Approximate values: calculated results with some random noise added.

Q: What is the approximate HSE06 (0/-) thermodynamic transition level below the conduction band edge for a pair made of antisite N on the B sublattice and a Be-for-B substitution in h-BN? A: 2.5 eV.
The predicted (2+/0) thermodynamic transition level below the conduction band edge for a F-for-N substitution in GaN, using approximate HSE06, is 0.18 eV.
For a pair made of a missing Se atom and a Re-for-W substitution in 2H-WSe2 (No. 194), approximate HSE06 gives the (0/-) thermodynamic transition level below the conduction band edge as about 0.6 eV.
Going by approximate HSE06, the (2+/0) thermodynamic transition level below the conduction band edge for a pair made of a Si-for-Ga substitution and an O-for-As substitution in GaAs should be about 1.09 eV.
The approximate HSE06 result for the (+/0) thermodynamic transition level below the conduction band edge of a pair made of substitutional Pt and substitutional Bi in Si is 0.7 eV.
With exchange and correlation described by approximate HSE06, the (+/-) thermodynamic transition level below the conduction band edge for N on O's site next to Si on Hf's site in HfO2 (Pca21) is 3.5 eV.
Next is a pair made of a S-for-O substitution and a S-for-O substitution in baddeleyite-type HfO2 (remark: a level of S_O–S_O may be missing), where approximate HSE06 puts the (4+/2+) thermodynamic transition level below the conduction band edge at 4.0 eV.
